Learned estimates of DFT results for real and hypothetical materials (not first-principles results):

At the ML-r²SCAN level, tetragonal GaCu2 [I4/mmm, No. 139] shows a bulk modulus B0 of 138 GPa.
According to ML-HSE06, Zr2TcO5 [P1] has an estimated band gap of 1.68 eV.
At the ML-HSE06 level, monoclinic CrMnBi2O6 [P2_1/c, No. 14] shows a high-frequency dielectric constant ε∞ of 7.20.
According to ML-r2SCAN with HSE06 band edges, the 4H-SiC (000-1)–GdSi2 interface (remark: this method failed a lab check; 4f levels left out) has an n-type Schottky barrier height of 2.51 eV.
At the ML-r2SCAN+rVV10 level, Sc2O3 (110) with a Ca (111) overlayer (remark: this method failed a lab check) shows a work of separation of 1.18 J/m2.
According to ML-HSE06 + SOC, the AlAsSb (50% Sb)/GaAsSb (12.5% Sb) heterojunction, coherently strained to (001)-oriented InP (remark: this method failed a lab check) has a valence-band edge of AlAs0.5Sb0.5 above that of GaAs0.875Sb0.125 of -0.32 eV.
At the ML-r²SCAN level, the amorphous SiO2/HfO2 interface modified by an oxide layer of 75 at.% Ra and 25 at.% Ba on a cation basis (remark: a learned potential made the glass; this method failed a lab check; the HfO2 is largely crystalline) shows a shift in threshold voltage of -1.224 V.
According to ML-r²SCAN, the (100) surface of orthorhombic AlZr3C [Imma, No. 74] has a work function of 3.41 eV.
According to ML-r2SCAN+rVV10, orthorhombic In2Ba3N4 [Pnnm, No. 58] has a hole effective mass mp* of 1.52 m_e.
At the ML-r²SCAN level, the (170) surface of BaNb2Si4O14 [Cmm2] (from the bulk band edges) shows an IP of 7.98 eV.
At the ML-r2SCAN+rVV10 level, the (010) surface of orthorhombic cesium trichlorocuprate(II) (CsCuCl3) [C222_1, No. 20] (from the bulk band edges) shows an IP of 5.70 eV.
According to ML-r²SCAN, the Ca_Sr + Sr_Ca antisite pair in orthorhombic ordered Ca0.5Sr0.5Zn2 [Immm, No. 71] (charge: 0) has a swap energy ΔE_swap for two nearby atoms of 0.03 eV.
At the ML-HSE06 level, tetragonal V6HPtOF25 [I-4, No. 82] shows a high-frequency dielectric constant ε∞ of 2.56.
According to ML-r2SCAN with hybrid band edges, a-Ho0.7Ta0.3O1.8/GaN (remark: a learned potential made the glass; this method failed a lab check; 4f levels left out) has an electron tunneling barrier of 1.63 eV.
At the ML-r²SCAN level, orthorhombic ZnCe2SrN4 [Cmcm, No. 63] shows a hole effective mass mp* of 1.72 m_e.
At the ML-HSE06 + SOC level, In0.1875Al0.3125Ga0.5As/In0.4375Al0.4375Ga0.125As0.3125P0.6875 on InP(110) (remark: this method failed a lab check) shows a valence-band edge of In0.1875Al0.3125Ga0.5As above that of In0.4375Al0.4375Ga0.125As0.3125P0.6875 of 0.32 eV.